According to ML-r2SCAN meta-GGA, the (Ag_Rh + Rh_Ag) defect complex in silver rhodium sulfide Ag₃Rh₄S₈ in Cm (charge: 0) has a ΔE for site exchange of a nearby atom pair of 1.37 eV.
According to ML-r2SCAN meta-GGA, the (Au_Sr + Sr_Au) defect complex in intermetallic SrAu₄ in I4/mmm (charge: 0) has a ΔE for site exchange of a nearby atom pair of 2.53 eV.
At the ML-r2SCAN meta-GGA level, Ca and Ir on each other's sites in Ca4IrO6 in R-3c (charge: 0) shows a ΔE for site exchange of a nearby atom pair of 3.11 eV.
At the ML-r2SCAN meta-GGA level, the (Sr_Sn + Sn_Sr) defect complex in SrSnGa₂O₆ in R3̄ (charge: 0) shows a ΔE for site exchange of a nearby atom pair of 4.16 eV.
At the ML-r2SCAN meta-GGA level, the (Tc_Pd + Pd_Tc) defect complex in intermetallic TcPd in P4/mmm (charge: 0) shows a ΔE for site exchange of a nearby atom pair of 0.45 eV.
At the ML-r2SCAN meta-GGA level, the (Zr_Te + Te_Zr) defect complex in ZrTe₂O₈ in C2/c (charge: 0) shows a ΔE for site exchange of a nearby atom pair of 1.70 eV.
At the ML-r²SCAN+U level, the (Au_Cu + Cu_Au) defect complex in copper gold oxide Cu₂Au₂O₅ in I4₁/a (charge: 0) shows a ΔE for site exchange of a nearby atom pair of 1.49 eV.
According to ML-r2SCAN meta-GGA, the (Ir_Pt + Pt_Ir) defect complex in PtIr₃NiZnBe₄ in P3̄ (charge: 0) has a ΔE for site exchange of a nearby atom pair of -0.10 eV.